Machine-learning estimates for possibly hypothetical materials

compound	theory	remark	CBM of Sr0.5Pb0.5HfO3 relative to Ba0.5Ca0.5HfO3 [eV]
Ba0.5Ca0.5HfO3/Sr0.5Pb0.5HfO3 on YScO3(001)	an ML model of a dielectric-dependent hybrid + SOC	this method failed a lab check	-0.77